Every entry in this file is a machine-learned estimate of what the listed functional would return, not a calculated or measured result. Some random noise has been added.

ML-predicted HSE06 hybrid DFT binding energy Eb for neutral pair from neutral constituents (> 0 is attractive) for a vacancy–Nb defect pair (V_O–Nb_i) in cuprite (Cu2O): 0.9 eV.
System: Sr on Zr's site next to interstitial Al in HfZrO4 (Pc, an ordered alloy); functional: ML-predicted HSE06 hybrid DFT; complex binding energy for neutral defects (energy cost of separating the pair): 6.01 eV.
For a chromium interstitial neighboring a platinum interstitial (Cr(i)–Pt(i)) in 2H-tungsten diselenide, ML-predicted HSE06 hybrid DFT gives the E_bind (neutral pair from neutral constituents, positive if bound) as 1.1 eV.
The ML-predicted HSE06 hybrid DFT functional places the E_b for neutral defects (positive means attraction) for a vacancy of Ce next to interstitial Zn in ceria (CeO2) (Fm-3m) at 5.5 eV.
For a vacancy of S next to Si on S's site in 2H-MoS2 (P63/mmc), we find the ML-predicted HSE06 hybrid DFT association energy for neutral defects (> 0 is attractive) to be 1.20 eV.
Turning to a pair made of a Zn dopant on a Ti site and interstitial S (Zn_Ti–S_i) in rutile TiO2 (P42/mnm), the ML-predicted HSE06 hybrid DFT pairing energy for neutral defects (energy cost of separating the pair) amounts to 3.7 eV.
Method: ML-predicted HSE06 hybrid DFT; property: pairing energy (neutral pair from neutral constituents, positive if bound); structure: Cd on La's site next to Mg on Al's site in rhombohedral LaAlO3 (R-3c); value: 0.25 eV.
In the ML-predicted HSE06 hybrid DFT description of a niobium interstitial defect complexed with an iron interstitial defect in rhombohedral perovskite AlLaO3, the binding energy (positive if they attract) (between neutral defects) is 1.51 eV.
When the C-Cu pair (C_{i}–Cu_{i}) in ceria (CeO2) (Fm-3m) is treated with ML-predicted HSE06 hybrid DFT, the association energy (positive if bound) for neutral defects is 2.7 eV.
For the vacancy-Pd pair (V_N–Pd_i) in wurtzite gallium nitride, the pair binding energy for neutral pair from neutral constituents (energy cost of separating the pair) expected from ML-predicted HSE06 hybrid DFT is 4.58 eV.
At the ML-predicted HSE06 hybrid DFT level, the binding energy (positive if they attract) (between neutral defects) for the Co-La pair (CoW–LaW) in 2H-tungsten diselenide is 0.5 eV.
We consider a bromine–nitrogen defect pair (Br_O–Nᵢ) in rhombohedral AlLaO₃ (R3̄c), for which the ML-predicted HSE06 hybrid DFT Eb for neutral defects (> 0 is attractive) is 3.39 eV.
Going by ML-predicted HSE06 hybrid DFT, the association energy (energy cost of separating the pair) for neutral pair from neutral constituents for interstitial Cl adjacent to O-site Bi (Cl_{i}–Bi_{O}) in beta-gallia (C2/m) should be 1.11 eV.
Note that the ML-predicted HSE06 hybrid DFT pair binding energy for neutral pair from neutral constituents (energy cost of separating the pair) for a C atom occupying a N lattice site complexed with a Ta atom occupying a Ga lattice site in alpha-GaN is 3.18 eV.
Result for H on S's site next to P on S's site in 2H-WS2 (P63/mmc), ML-predicted HSE06 hybrid DFT level, binding energy of the complex for neutral defects (energy released on pairing): 0.6 eV.
The ML-predicted HSE06 hybrid DFT result for the binding energy of the complex (isolated defects minus complex) for neutral pair from neutral constituents of the Cl-vacancy pair (Clᵢ–V_Zn) in zincblende zinc sulfide (#216) is 3.9 eV.
